Approximate values from a learned model for possibly hypothetical materials (not calculations)

ML-r2SCAN+rVV10 gives Si$_{28.6}$B$_{7.6}$O$_{54.2}$N$_{9.6}$ glass (remark: a learned potential made the glass) a mass density of 2.23 g cm⁻³.
ML-r2SCAN+rVV10 gives selenium-sulfur glass (65 at.% Se and 35 at.% S) (remark: a learned potential made the glass) a mass density of 3.47 g cm⁻³.